{"formula": "CsKNiP2", "sg": "Cmcm", "xc": "ML-r²SCAN+rVV10", "E_coh with spin-orbit coupling [eV/atom]": 3.3}
{"formula": "LaCuSb2", "sg": "I4/mmm", "xc": "ML-r²SCAN+rVV10", "E_coh with spin-orbit coupling [eV/atom]": 4.3}
{"formula": "MgAg2Au8", "sg": "Pc", "xc": "ML-r2SCAN", "E_coh with spin-orbit coupling [eV/atom]": 3.5}
{"formula": "Ba6Nb7AsPtBr5", "sg": "Imma", "xc": "ML-r2SCAN", "E_coh with spin-orbit coupling [eV/atom]": 4.6}
{"formula": "Cs3TaO5", "sg": "Cmcm", "xc": "ML-r2SCAN", "E_coh with spin-orbit coupling [eV/atom]": 4.8}
{"formula": "NbVO4F2", "sg": "Ama2", "xc": "ML-r²SCAN+rVV10", "E_coh with spin-orbit coupling [eV/atom]": 6.0}
{"formula": "Ti2HfIr5", "sg": "Pbam", "xc": "ML-r2SCAN", "E_coh with spin-orbit coupling [eV/atom]": 6.8}
{"formula": "CsAuBr4", "sg": "C2/c", "xc": "ML-r²SCAN+rVV10", "E_coh with spin-orbit coupling [eV/atom]": 2.5}